* ordered Sn$_{0.75}$Ge$_{0.25}$O$_2$ in Immm, Zn interstitial: ML-r2SCAN, against HSE06's band edges ionization energy of the deepest defect level, measured from the nearer band edge 0.403 eV
* ordered Mg$_{0.25}$Cd$_{0.75}$S in P$\bar{4}$3m, S-site P: ML-r2SCAN+rVV10, against HSE06's band edges ionization energy of the deepest defect level, measured from the nearer band edge 1.17 eV
* CdZn$_2$S$_3$ in Cc, Cd-site K: ML-r2SCAN, against HSE06's band edges ionization energy of the deepest defect level, measured from the nearer band edge 0.77 eV
* SiTe$_2$ in P2$_1$/c, Ge interstitial: ML-r2SCAN+rVV10, against HSE06's band edges ionization energy of the deepest defect level, measured from the nearer band edge 0.65 eV
* HfO$_2$ in P2$_1$/c, Ag interstitial: ML-r2SCAN, against HSE06's band edges ionization energy of the deepest defect level, measured from the nearer band edge 1.51 eV
* Zn2TeSe in R3m, interstitial H: ML-r2SCAN+rVV10, against HSE06's band edges ionization energy of the deepest defect level, measured from the nearer band edge 0.56 eV
* Ca3LaBi3 in Cmce, Ba on Bi's site: ML-r2SCAN+rVV10, against HSE06's band edges ionization energy of the deepest defect level, measured from the nearer band edge 0.187 eV
* Cs$_2$PdSi$_5$Se$_4$S$_8$ in I4/mcm, S-site As: ML-r2SCAN, against HSE06's band edges ionization energy of the deepest defect level, measured from the nearer band edge 1.26 eV
* Sn$_7$HfO$_{16}$ in Immm, H interstitial: ML-r2SCAN, against HSE06's band edges ionization energy of the deepest defect level, measured from the nearer band edge 0.231 eV
* Cu$_2$ZnGeTeS$_3$ in Cm, Cu-site Ni: ML-r2SCAN, against HSE06's band edges ionization energy of the deepest defect level, measured from the nearer band edge 0.361 eV
* NaLiZnTe$_2$ in P3m1, Zn-site Bi: ML-r2SCAN, against HSE06's band edges ionization energy of the deepest defect level, measured from the nearer band edge 0.63 eV
* Pb$_2$Ti$_3$O$_8$ in C2/m, Pb-site K: ML-r2SCAN+rVV10, against HSE06's band edges ionization energy of the deepest defect level, measured from the nearer band edge 0.327 eV